Estimates for ideal, clean interfaces

| Compound | Method | Remark | Work of separation [J/m²] |
|---|---|---|---|
| Ce(111)/TiSi2(010) (C49 type) | ML-r2SCAN+rVV10 | this method has passed no lab check, and failed one on pairs that react | 2.75 |
| Fm-3m Pt(110) on P213 RuSi(110) | ML-r2SCAN+rVV10 | this method failed a lab check: work of separation | 4.64 |
| Pnma NdScO3(001)/P-3m1 CaCd2As2(0001) | ML-r2SCAN+rVV10 | - | 0.79 |
| Fd-3m LaPt2(110)/Fm-3m TaN(100) | ML-r2SCAN+rVV10 | - | 2.15 |